Neural-network predictions for possibly hypothetical materials (not calculations)

Formula, Space group, Theory, Remark, Highest zone-center phonon [cm-1]
YTaIr2Sb2, #25, ML-r²SCAN, without LO-TO splitting, 220
Li2RuF6, #136, ML-r²SCAN, without LO-TO splitting, 653
Rh3NbS4, P-43m, ML-r²SCAN, without LO-TO splitting, 434
La4Rh3, I-43d, ML-r²SCAN, without LO-TO splitting, 134
NaLi2Ge9Sb3Te15, #15, ML-r2SCAN+rVV10, without LO-TO splitting, 247
ordered Ba0.5Sr0.5Se0.5S0.5, #160, ML-r2SCAN+rVV10, without LO-TO splitting, 206
LiTiNbO5, #111, ML-r2SCAN0, without LO-TO splitting, 944
Na3AsSe3, #5, ML-r²SCAN, without LO-TO splitting, 257
Cs2WO2Cl4, Imm2, ML-r²SCAN, without LO-TO splitting, 1009
Si2O3(CN2), #155, ML-r²SCAN, without LO-TO splitting, 2063
KNa2YGe6O15, #74, ML-r²SCAN, without LO-TO splitting, 920
Na2SnTe3, #44, ML-r2SCAN+rVV10, without LO-TO splitting, 207
Sr2SeO, #225, ML-r2SCAN+rVV10, without LO-TO splitting, 307
H22C25O7, P1, ML-r²SCAN, without LO-TO splitting, 3347
Li2CaAt4, #12, ML-r2SCAN+rVV10, without LO-TO splitting, 278
Na5Se2F13, #12, ML-r²SCAN, without LO-TO splitting, 557